Estimates, from a fitted model

Columns: ML-estimated bulk modulus [GPa]; ML-estimated modulus of elasticity [GPa]; ML-estimated thermal conductivity [W/(m K)]
Ni2O4Te is 99 130 3.12
Sr0.7Zn0.3Se is 47.0 64 1.35
SrDy2CdS5 is 66 80 1.23
Cr2NS is 143 220 7.7
BaEu2Dy2O7 is 126 160 2.88
Ti0.9Zr0.1 is 101 110 15.5
Al10Fe2Nb is 128 200 4.27
orthorhombic Ba2Sr3YO7 (No. 47) is 89 130 1.50
Nb0.4Li0.6 is 43.1 47 27.6
Mn3W is 187 250 10.6
In6O is 40.1 43 8.1
KLiN2O6 is 22.7 30 1.69
Ta0.7GdV0.3S4 is 71 71 1.33
PdSb2S4 is 26.4 31 1.97
Cr5N6 is 273 430 17.8
cubic Co0.82Ru0.18Si (No. 198) is 211 290 5.7
Ca2TiGeO6 is 178 270 3.78
Rb7Zn12Sb12 is 30.7 37 1.82
ErSmO3 is 153 190 2.15
Ni4AlSi3 is 164 180 41.0
SrAs is 45.8 61 2.12
Os0.92Ru0.08 is 401 654 90
Al0.5Fe0.5HO2 is 148 220 6.5
RuCoNi is 228 270 46.3